Surrogate-model predictions

α-quartz O2Si in P3221, nearest-neighbor Zr_Si–Te_O pair by ML-estimated HSE06 hybrid DFT -> E_bind (Te_O^{×} + Zr_Si^{×} → (Te_O-Zr_Si)^{×}, positive means attraction) 0.49 eV
zinc-blende InP in F-43m, interstitial Cr next to interstitial N by ML-HSE06 hybrid DFT -> E_bind (Fermi energy at the conduction band edge, positive means attraction) 0.97 eV
alpha-Al2O3, pair made of the vanadium interstitial and a nitrogen atom occupying an oxygen lattice site by surrogate HSE06 hybrid DFT (remark: shallow levels aren't counted) -> (3+/2+) triple donor level above the valence band 0.72 eV
Cu2O in Pn-3m, As on O's site next to B on Cu's site by ML-predicted HSE06 hybrid DFT -> E_bind (Fermi energy at the conduction band edge, positive means attraction) 0.95 eV
B4 OZn, nearest-neighbor Mg_Zn–In_Zn pair by surrogate HSE06 hybrid DFT -> E_bind (In_Zn^{•} + Mg_Zn^{×} → (In_Zn-Mg_Zn)^{•}, positive means attraction) -0.01 eV
monoclinic HfO2, nearest-neighbor O_i–P_Hf pair by surrogate HSE06 hybrid DFT -> E_bind (Fermi energy at the conduction band edge, positive means attraction) -0.51 eV
bixbyite In2O3 in Ia-3, Be on In's site next to Zr on In's site by surrogate HSE06 hybrid DFT -> E_bind (Be_In′ + Zr_In^{•} → (Be_In-Zr_In)^{×}, positive means attraction) 0.52 eV
Ga2O3 in C2/m, He migration by the interstitial mechanism, β-phase, charge +2 by ML-r2SCAN meta-GGA -> migration barrier 0.91 eV
wurtzite GaN in P63mc, Ca on Ga's site next to Ta on Ga's site by surrogate HSE06 hybrid DFT (remark: shallow levels aren't counted) -> (+/0) donor level above the valence band 2.99 eV
4H-SiC in P63mc, Bi on C's site next to Si on C's site by surrogate HSE06 hybrid DFT (remark: shallow levels aren't counted) -> (+/−) transition level above the valence band 2.56 eV
wurtzite AlN in P63mc, La on Al's site next to interstitial Al by ML-estimated HSE06 hybrid DFT -> E_bind (Fermi energy at the conduction band edge, positive means attraction) 0.85 eV
baddeleyite (O2Zr), nearest-neighbor P_Zr–Cl_O pair by ML-predicted HSE06 hybrid DFT (remark: shallow levels aren't counted) -> (5+/4+) transition level below the conduction band 5.19 eV